Rough figures, taken from calculations and perturbed at random

When a Ga–vacancy defect pair (GaZn–VZn) in wurtzite zinc monoxide (P63mc) is calculated with approximate hybrid DFT (HSE06), the donor ionization energy (+1/0) is 2.15 eV.